Formula  Symmetry  System  Theory  Remark  Result
amorphous Ti51La23Al14Zr12 oxide  -  -  ML-r2SCAN with HSE06's shift  a learned potential made the glass; this method failed a lab check  predicted Tauc band gap 4.4 eV
NaBeSbO5  Pna21  (210) surface, from the bulk band edges  ML-HSE06  -  ionization potential (IP) 7.6 eV
Fr6Rb3In2RuF18  R3  -  ML-r²SCAN  -  ε$_{elec}$ from r2SCAN 2.4
ScPt/InP(001) Schottky contact  -  -  ML-r²SCAN  -  interfacial energy 0.2 J/m^2
CuInCr4Se8  F-43m  (100) surface  ML-RPBE  -  DFT-RPBE adsorption energy E$_{ads}$ of H 0.3 eV
PbVS2  P63/mmc  (0001) surface  ML-r²SCAN  -  specific surface energy 0.4 J/m^2
Sr2Mg5Ag5  Pmmm  -  ML-r2SCAN+rVV10  -  plasma frequency 5.5 eV
Ta3CoSi8MoIr3  P3m1  Si migration by the interstitial mechanism, path: the easiest  ML-r2SCAN on a learned potential's paths  -  diffusion barrier 1.0 eV
BaMoO4  I41/a  at 300 K  ML-r²SCAN  -  lattice thermal conductivity without isotope scattering 2.6 W m⁻¹ K⁻¹
HgGa4Po3  C2/m  (100) surface  ML-r2SCAN+rVV10  -  specific surface energy 0.3 J/m^2
film of IrO$_{2}$(110) on SnO$_{2}$(110)  -  -  ML-r2SCAN+rVV10  this method failed a lab check  work per unit area to separate the interface into two free surfaces 1.8 J/m^2
film of trigonal SiO$_{2}$(10-11) on HgCdTe$_{2}$(112) [zincblende (110)], fit 3  -  -  ML-r2SCAN+rVV10  this method failed a lab check  work per unit area to separate the interface into two free surfaces 1.2 J/m^2
Dy$_{4}$Tl$_{5}$  P6$_{3}$/mcm  -  ML-r2SCAN+rVV10  4f levels left out  predicted band gap 0.0 eV
CaAg$_{5}$Zn  Pnma  Ag_Zn–Zn_Ag double antisite, charge: 0  ML-r²SCAN  -  site-exchange energy for two neighboring atoms 0.1 eV
β-Al$_{0.75}$In$_{0.5}$Ga$_{0.75}$O$_{3}$/β-Ga$_{0.5}$Al$_{1.5}$O$_{3}$ heterojunction (substrate: β-Al$_{0.5}$Ga$_{1.5}$O$_{3}$(010))  -  -  an ML model of a dielectric-dependent hybrid + SOC  this method failed a lab check  valence band discontinuity ΔE$_{v}$ (positive if higher in the first layer) 0.2 eV
CsSiGe$_{2}$As$_{3}$P$_{12}$  P2$_{1}$2$_{1}$2$_{1}$  -  ML-HSE06  -  predicted band gap 2.2 eV
ML PdS$_{2}$ contacted by Ag(111)  -  -  ML-r2SCAN+rVV10  -  unrelaxed work of separation W$_{sep}$ 0.8 J/m^2
C$_{12}$H$_{12}$Br$_{2}$N$_{2}$Au(101)  P-1  from the bulk band edges  ML-HSE06  -  ionization potential (IP) 6.4 eV
Cr$_{4}$O$_{9}$  R-3c  -  ML-r²SCAN  -  ε$_{elec}$ from r2SCAN 6.3
AlInCu$_{2}$Ni$_{4}$O$_{9}$  P222$_{1}$  at T = 300 K  ML-r2SCAN+U  -  lattice thermal conductivity without isotope scattering 10 W m⁻¹ K⁻¹
lead titanate  P2$_{1}$/m  -  ML-r²SCAN  without LO-TO splitting  highest Γ-point phonon frequency 808 cm^-1
Na$_{3}$Li$_{6}$As$_{11}$Se$_{12}$S$_{6}$  P1  -  ML-HSE06  -  high-frequency dielectric constant ε$_{∞}$ 6.4
PmInGa$_{3}$N$_{5}$  R-3m  -  ML-r2SCAN, quasi-harmonic to first order  -  mean linear thermal expansion coefficient at room temperature from r2SCAN 6 ppm/K
monolayer Sb2Te3 on Rh(100)  -  -  ML-r2SCAN+rVV10  -  unrelaxed work of separation W$_{sep}$ 3.1 J/m^2